Neural-network predictions for possibly hypothetical materials (not simulated directly)

[ML-r2SCAN+rVV10] rubidium terbium zinc telluride (RbTbZnTe3) [Cmcm, #63]: shear modulus = 14.0 GPa
[ML-r2SCAN+U and HSE06] Fe(SeO4)Li [C2/c, #15]: total (electronic + ionic) dielectric constant = 10.6
[ML-r2SCAN] francium sodium gadolinium hydride (Fr2NaGdH6) [Fm-3m, #225]: K_0 = 17.7 GPa
[ML-HSE06] amorphous 91GeO2–9MgO (mol%) (remark: a learned potential made the glass): predicted gap with tail states = 4.58 eV
[ML-r2SCAN] Sc2Ni8P [Amm2]: K_0 = 175 GPa
[ML-DD-RSH-CAM] potassium sodium gallium phosphide (K2NaGaP2) [Ibam, #72], P-on-Ga antisite (remark: further charges may be stable): E(0/-) - E_VBM = 2.12 eV
[ML-r2SCAN+rVV10 with HSE06 band edges] ML GeS supported on Sb (01-12) (remark: this method failed a lab check): n-type barrier height = 1.14 eV
[ML-r2SCAN+rVV10] FeSi (110) grown on FeGa3 (101) (remark: this method failed a lab check): work of separation per unit area = 3.32 J m⁻²
[ML-r2SCAN+rVV10] amorphous Zr57Bi28Ti11Hf4 oxide (remark: a learned potential made the glass): elastic modulus (E) = 102 GPa
[ML-r2SCAN+rVV10] B2TeF6(100) [P2_1, #4]: surface formation energy = 0.11 J m⁻²
[ML-r2SCAN] Zr [P6/mmm], dilute Cr solute: E_sol relative to the pure solute element = 0.77 eV
[ML-r2SCAN] Ti2Ga3 deposited on InAlP2 (110): specific interface energy γ_i = 0.65 J m⁻²
[ML-r2SCAN+rVV10 with HSE06 band edges] ML antimonene supported on Ru (0001) (remark: this method failed a lab check): n-type barrier height = 0.90 eV
[ML-r2SCAN] manganese tin oxide (MnSn3O8) [I-42m, #121], neutral missing Sn atom, under tin-rich conditions: formation energy E_f = 9.89 eV
[ML-r2SCAN] YZn [Pm-3m]: predicted energy band gap = 0.00 eV
[ML-r2SCAN+rVV10] Ca(111) on V2C(110) (ζ-Fe2N structure) (remark: this method failed a lab check): interface separation energy = 2.23 J m⁻²